Estimates, from a fitted model

For each compound: ML-estimated energy gap [electron-volts]; ML-estimated volume per atom [Å³]; ML-estimated polycrystalline Young's modulus [GPa]
Rb₂PdSe₈, 1.5 29 22.3
Ca₂CoGe₂O₇, 3.4 13.5 69
Mn₂GdAlSe₅, 1.7 23 64
LaMn₃BSe₆, 1.7 22 60
Bi0.76La0.24PO4 (P21/m), 4.3 13.5 97
BaCuAsTe₃, 0.9 31 39.5
Li₂Ge₂P₃O₁₂, 6.6 10.7 148
SrTm₂Se₄, 2.3 27 75
KSrO₂, 3.5 17.7 77
Cd2CuGaSe4, 1.4 25 57
CsPTeO₆, 3.9 15.4 94
SnBi₄S₇, 0.8 25 53
Cd0.92Cu0.08O, 2.3 13.2 110
Ti₀.₅MnGe₀.₅O₃, 2.3 10.6 202
K₃HSe, 3.5 28 28.4
CsInHgSe₃, 2.2 33 26.8